Bi3O2S2F [I4mm] was studied in ML-r²SCAN+rVV10, where its elastic shear modulus equals 34 GPa.